Estimates, from a fitted model

# ML-estimated static dielectric constant; ML-estimated enthalpy of formation from the elements [eV/atom]; ML-estimated volume per atom [Å³]
Y2MgMnSO9: 10.6, -2.83, 11.91
Ba1.92Nd0.04Ce0.04MgSi0.03Ge1.97O7 (space group No. 113): 8.7, -2.75, 16.23
TbGa2O4: 12.3, -2.85, 11.91
K3YbZnCl8: 6.5, -2.22, 27.6
Ca0.06Er0.94MnO3 (space group No. 185): 16.6, -3.04, 12.27
SrYb2F8: 9.6, -4.22, 13.02
AlO6Sm3: 14.9, -3.75, 13.95
Fe1.83Ti0.17O3 (space group No. 167): 24.8, -1.86, 10.20
HgICl: 12.1, -0.53, 34.1
F: 2.82, -0.22, 15.15
Ga3Ag9As8O29: 9.7, -1.23, 13.38
SrLi6SnGe8O22: 8.4, -2.20, 12.08
Ca0.1Sr0.9MnO3: 53, -2.57, 11.50
Gd2Zr2Mo7O28: 11.0, -2.52, 15.96
MgSnHg2O5: 11.9, -1.52, 13.12
Ca2ZnIr2O7: 15.7, -1.89, 11.79
CaGdGaO4: 14.1, -3.17, 13.79
LaGdSeO2 (space group No. 11): 19.3, -3.44, 19.33
Sc3Mn8Nb3Se4O28: 15.7, -2.26, 13.16
Zn0.19Mg0.81WO4: 12.8, -2.52, 11.00
Sc2FeO4: 14.1, -3.19, 11.89
Bi0.4Y0.6VO4: 22.2, -2.66, 13.49
La0.43Ca0.57BaO3: 22.0, -2.91, 16.76
Cr2CuWO6: 15.2, -2.04, 10.55